Estimated by a model fitted to DFT

We ran ML-estimated r2SCAN+rVV10 on hexagonal Hf₅Ge₃(10-11)/monoclinic MoTe₂(001) and found that its ideal work of separation is 1.47 J/m2.
When B2 PrCd(110)/cubic HfPdSn(110) is calculated with ML-estimated r2SCAN+rVV10 (remark: this method failed a lab check: work of separation), the ideal work of separation is 2.39 J/m2.
When orthorhombic Sr₂PdO₃(001)/tetragonal MgF₂(100) is calculated with ML-estimated r2SCAN+rVV10, the ideal work of separation is 0.38 J/m2.
When tetragonal Sr₃Ti₂O₇(001)/cubic Si(100) is calculated with ML-estimated r2SCAN+rVV10, the ideal work of separation is 2.15 J/m2.
When tetragonal CuAlS₂(101)/monoclinic LaTaO₄(001) is calculated with ML-estimated r2SCAN+rVV10, the ideal work of separation is 0.93 J/m2.
We ran ML-estimated r2SCAN+rVV10 on hexagonal Ti(10-11)/CsCl-type HoMg(110) and found that its ideal work of separation is 2.76 J/m2.
When Zn(0001) on TiAl-ended Ti3AlN(001) (antiperovskite structure) is calculated with ML-estimated r2SCAN+rVV10 (remark: this method has passed no lab check, and failed one on pairs that react), the ideal work of separation is 2.1 J/m2.
We ran ML-estimated r2SCAN+rVV10 on Pm-3n W(110) on Pm-3m TmTl(110) and found that its ideal work of separation is 3.35 J/m2.
We ran ML-estimated r2SCAN+rVV10 on Fe(110) bonded to NiSi₂(110) (remark: this method has passed no lab check, and failed one on pairs that react) and found that its ideal work of separation is 3.75 J/m2.
When orthorhombic FeAl₆(111)/trigonal ZrTe₂(0001) is calculated with ML-estimated r2SCAN+rVV10, the ideal work of separation is 0.59 J/m2.
We ran ML-estimated r2SCAN+rVV10 on Ni(111) bonded to brookite-type TiO₂(001) (remark: this method failed a lab check: a work of adhesion's change between two substrates) and found that its ideal work of separation is 1.4 J/m2.
When Pnma Ca3SiO(001) on Immm LiC(101) is calculated with ML-estimated r2SCAN+rVV10, the ideal work of separation is 1.13 J/m2.